Learned estimates of DFT results for real and hypothetical materials (not simulated directly)

58Ta₂O₅-31Ga₂O₃-11La₂O₃ glass (mol%) by ML-r2SCAN+rVV10 (remark: a learned potential made the glass) => Young's modulus 88 GPa
amorphous Al53Hf37Zr10 oxide by ML-r2SCAN+rVV10 (remark: a learned potential made the glass) => Young's modulus 153 GPa